Surrogate-model predictions

{"formula": "bcc K (111) grown on L10 NbIr (100)", "xc": "surrogate r²SCAN+rVV10", "work per unit area to separate the interface into two free surfaces [J m-2]": 1.4}
{"formula": "cubic CoAl (111) grown on orthorhombic HfTe5 (010)", "xc": "surrogate r²SCAN+rVV10", "work per unit area to separate the interface into two free surfaces [J m-2]": 1.9}
{"formula": "R-3m Ti5Al2C3(0001) on P63/mmc Nb2GaC(0001)", "xc": "surrogate r²SCAN+rVV10", "work per unit area to separate the interface into two free surfaces [J m-2]": 5}
{"formula": "fcc Co (100) grown on rhombohedral Ni3C (11-23)", "xc": "surrogate r²SCAN+rVV10", "work per unit area to separate the interface into two free surfaces [J m-2]": 4.7}